These calculated values have been blurred a little, so none is exact.

The valence-band offset (In0.5Al0.5As minus InP) obtained with approximate r2SCAN for the In0.5Al0.5As/InP(001) interface is 0.1 eV.
Applied to the Al0.3125Ga0.6875P0.8125Sb0.1875/GaAs heterojunction on a (001) GaAs substrate, approximate HSE06 + spin-orbit coupling gives the conduction-band offset (second layer minus the first layer) as -0.1 eV.
[approximate HSE06] The trap depth Ec − Et (+4/0) for a nearest-neighbor V_O–V_O pair in rutile (TiO2) (remark: sensitive to the host's soft mode; v_O–v_O(+4) may not be converged) is 0.20 eV.
We report the approximate HSE06 metastable trap depth Ec − Et (+1/0) for a nearest-neighbor O_i–O_i pair in HfO2 (Pca21, no. 29) as 4.84 eV.
For Se substituting for Si in atomic plane 5 of the interface between amorphous Ti0.33(Si,Ge)0.67 and Si0.5Ge0.5 (site 1, coordinated by 1 Ge and 3 Si, sample 4), the change in electron Schottky barrier height expected from approximate HSE06 + spin-orbit coupling is about -0.71 eV.
The approximate r2SCAN prediction for the energy of the highest-lying transition state in which the impurity atom moves of V_Ca-mediated Al_Ca diffusion in fluorite-type CaF2 (charge state -1) is 1.37 eV.
If approximate PBE0 is used for a nearest-neighbor B_N–Be_B pair in hexagonal BN, the resulting trap level Et − Ev (-1/-2) is about 4.70 eV.
Based on approximate HSE06, the association energy for neutral pair from neutral constituents (> 0 is attractive) for a nearest-neighbor Na_Sr–Sc_Ti pair in antiferrodistortive SrTiO3 (remark: sensitive to the host's soft mode; the perfect host can distort, which the reference lacks; the host may rearrange around Na_Sr–Sc_Ti(0)) is estimated at about 0.62 eV.
Applied to a nearest-neighbor Cl_Te–V_Zn pair in ZnTe, approximate HSE06 gives the association energy for neutral pair from neutral constituents (> 0 is attractive) as about 2.53 eV.
We report the approximate r2SCAN migration barrier in all three dimensions for diffusion of interstitial Cl in zinc-blende ZnS (charge state -1) as about 0.19 eV.
With the approximate r2SCAN+rVV10 functional, the work of separation per unit area for cubic C (100)/Cs2Se3 (010) works out to about 0.31 J m⁻².
Within the approximate HSE06 approximation, the segregation energy E_seg from the In0.5Ga0.5As interior for O in place of As at the interface of In0.5Al0.5As on In0.5Ga0.5As(001) (1.44×10¹⁴ per cm²) takes the value -1.0 eV.
The table lists the approximate HSE06 trap level Et − Ev (+1/0) for a Hf_Ge center in alpha-quartz GeO2 (P3121, no. 152) as about -0.1 eV.
For reference, the approximate r2SCAN lowest calculated energy vs. the NN pair (charge -1, separation 3.11 Å) for a nearest-neighbor C_N–Ti_Si pair in beta-Si3N4 (P63/m, no. 176) is about -0.45 eV.
The short answer is that the approximate HSE06 metastable trap depth Ec − Et (-1/-2) for a nearest-neighbor Al_Ti–Mg_Ti pair in rutile (TiO2) (remark: sensitive to the host's soft mode) is about 2.79 eV.
If approximate r2SCAN is used for N in place of As at the interface of In0.5Al0.5As on In0.5Ga0.5As(001) (0.72×10¹⁴ per cm²), the resulting segregation energy E_seg from the In0.5Al0.5As interior is about -0.1 eV.
The approximate r2SCAN+rVV10 prediction for the work of separation per unit area of PdCu3 (111)/LiRhO2 (0001) (remark: this method failed a lab check: work of separation) is about 0.8 J m⁻².
In approximate HSE06, the association energy for Fermi level at the conduction band minimum (> 0 is attractive) associated with a nearest-neighbor F_O–N_O pair in cubic Sc2O3 is about -0.02 eV.
